Properties predicted by machine learning for real and hypothetical materials:

In(001)/1L ZrNCl
functional: ML-r²SCAN+rVV10
unrelaxed interfacial cleavage energy: 0.3 J/m²

Sn in the Al matrix (T = 700 K)
functional: ML-r2SCAN meta-GGA
free energy of grain boundary segregation: -0.7 eV

In(101)–SnO2(100) interface
functional: ML-r²SCAN+rVV10
remark: this method failed a lab check
separation work: 0.9 J/m²

Na7O23Rb2Sc7Ti4 (space group R-3m), (0001) surface
functional: ML-r²SCAN+rVV10
surface energy σ: 0.6 J/m²